Estimates, from a fitted model

ML-estimated energy gap [electronvolts]:
Bi1.21Sb0.79Se3, 0.80
DyBiW2O9 (Pnma), 3.2
Co1.8Mg0.2Te3O8, 3.4
Na2Zn3S4, 3.6
RbLiZnSe2, 3.0
BiI0.1Br0.9O, 2.3
K4Hf3Te14, 0.9
monoclinic ScTaO4 (scandium tantalate) (P2/c), 5.2